Surrogate-model predictions

Q: What does ML-predicted r²SCAN+rVV10 give for cubic YIr₂(100)/rhombohedral KPrO₂(0001) (remark: this method failed a lab check: work of separation)?
A: The work of separation (WoS) is 0.7 J m-2.

Q: What does ML-predicted r²SCAN+rVV10 give for Cmcm Hf3AlN(001) on Fm-3m NiSi2(111)?
A: The work of separation (WoS) is 2.88 J m-2.

Task: estimate the ML-predicted r²SCAN+rVV10 result for Ca(111)/orthorhombic perovskite-type YAlO₃(001) (remark: this method failed a lab check: a work of adhesion's change between two substrates).
Answer: interfacial cleavage energy 1.15 J m-2

Task: estimate the ML-predicted r²SCAN+rVV10 result for tetragonal Ta₃B₂(100)/fcc Cu(110).
Answer: work of separation (WoS) 4.35 J m-2

Task: estimate the ML-predicted r²SCAN+rVV10 result for hexagonal Tb(101̄0)/hexagonal YGa₂(101̄1).
Answer: work of separation (WoS) 2.43 J m-2

Q: What does ML-predicted r²SCAN+rVV10 give for Pt₃Sn(111)/TiO₂(001) (brookite type) (remark: this method failed a lab check: a work of adhesion's change between two substrates)?
A: The interfacial cleavage energy is 1.08 J m-2.

Q: What does ML-predicted r²SCAN+rVV10 give for cubic YPd₃(111)/cubic VH₂(111)?
A: The work of separation (WoS) is 2.63 J m-2.

Q: What does ML-predicted r²SCAN+rVV10 give for hexagonal Nb₂AlC(0001)/pyrite-type PdAs₂(111)?
A: The work of separation (WoS) is 3.95 J m-2.

Task: estimate the ML-predicted r²SCAN+rVV10 result for P63/mmc Ti2InN(0001) on R-3m RbTbSe2(0001) (remark: this method failed a lab check: work of separation).
Answer: work of separation (WoS) 0.59 J m-2

Q: What does ML-predicted r²SCAN+rVV10 give for Pm-3m YMg(110) on P42/n Zr3Si(100)?
A: The work of separation (WoS) is 2.52 J m-2.

Task: estimate the ML-predicted r²SCAN+rVV10 result for tetragonal Zr₂Si(101)/cubic LaZn(110).
Answer: work of separation (WoS) 2.36 J m-2

Q: What does ML-predicted r²SCAN+rVV10 give for Fd-3m LaRu2(111) on P63mc CdBr2(0001) (remark: this method failed a lab check: work of separation)?
A: The work of separation (WoS) is 0.83 J m-2.

Task: estimate the ML-predicted r²SCAN+rVV10 result for trigonal BaMg₂Bi₂(101̄1)/orthorhombic CaSnO₃(001).
Answer: work of separation (WoS) 1.09 J m-2

Task: estimate the ML-predicted r²SCAN+rVV10 result for Cmcm ZrSi(010) on Fm-3m ZrB12(111).
Answer: work of separation (WoS) 3.85 J m-2

Q: What does ML-predicted r²SCAN+rVV10 give for P-6m2 LiPd(0001) on Immm K2PtS2(001) (remark: this method failed a lab check: work of separation)?
A: The work of separation (WoS) is 0.51 J m-2.

Q: What does ML-predicted r²SCAN+rVV10 give for TiN(001)/scheelite-type LiYF₄(101) (remark: this method failed a lab check: a work of adhesion's change between two substrates)?
A: The interfacial cleavage energy is 0.58 J m-2.

Task: estimate the ML-predicted r²SCAN+rVV10 result for monoclinic MoO₂(100)/monoclinic Sr₂Ru₃O₁₀(100).
Answer: work of separation (WoS) 1.62 J m-2

Task: estimate the ML-predicted r²SCAN+rVV10 result for H-phase Ti₂AlN(0001)/cubic TiIr₃(110).
Answer: work of separation (WoS) 5.97 J m-2

Task: estimate the ML-predicted r²SCAN+rVV10 result for orthorhombic BaCeO₃(001)/trigonal HfS₂(0001).
Answer: work of separation (WoS) 0.55 J m-2

Task: estimate the ML-predicted r²SCAN+rVV10 result for I4/mcm W5Si3(110) on P21/m MoTe2(001).
Answer: work of separation (WoS) 1.36 J m-2

Q: What does ML-predicted r²SCAN+rVV10 give for monoclinic TaSe₃(102̄)/face-centered cubic Pb(100)?
A: The work of separation (WoS) is 0.67 J m-2.

Task: estimate the ML-predicted r²SCAN+rVV10 result for cubic KMgF₃(110)/orthorhombic perovskite KNbO₃(100).
Answer: work of separation (WoS) 0.48 J m-2

Q: What does ML-predicted r²SCAN+rVV10 give for Fm-3m LuS(100) on Cmcm ScSi(001)?
A: The work of separation (WoS) is 1.44 J m-2.

Q: What does ML-predicted r²SCAN+rVV10 give for P-3m1 TiSe2(0001) on Pm-3m Na3OCl(100) (remark: this method failed a lab check: work of separation)?
A: The work of separation (WoS) is 0.51 J m-2.

Q: What does ML-predicted r²SCAN+rVV10 give for CuAu-type NbIr(110)/cubic Co₂MnSi(110)?
A: The work of separation (WoS) is 4.76 J m-2.

Task: estimate the ML-predicted r²SCAN+rVV10 result for P63/mcm Zr5Ge3(10-10) on Pm-3m HoMg(100).
Answer: work of separation (WoS) 2.76 J m-2

Task: estimate the ML-predicted r²SCAN+rVV10 result for orthorhombic Ru₂Si(010)/hexagonal TaB₂(101̄1).
Answer: work of separation (WoS) 3.88 J m-2

Task: estimate the ML-predicted r²SCAN+rVV10 result for orthorhombic Ti₉Se₂(100)/tetragonal MoB(001).
Answer: work of separation (WoS) 4.54 J m-2

Task: estimate the ML-predicted r²SCAN+rVV10 result for Ti(0001)/zircon-type HfSiO₄(101) (remark: this method failed a lab check: a work of adhesion's change between two substrates).
Answer: interfacial cleavage energy 2.4 J m-2

Task: estimate the ML-predicted r²SCAN+rVV10 result for hexagonal ZnO(0001)A/cubic BP(111)A.
Answer: work of separation (WoS) 3.46 J m-2

Task: estimate the ML-predicted r²SCAN+rVV10 result for cubic SrTl(100)/tetragonal TiAl(110).
Answer: work of separation (WoS) 2.18 J m-2

Q: What does ML-predicted r²SCAN+rVV10 give for I41/amd Mo2N(001) on Pm-3m NbRh3(100)?
A: The work of separation (WoS) is 4.18 J m-2.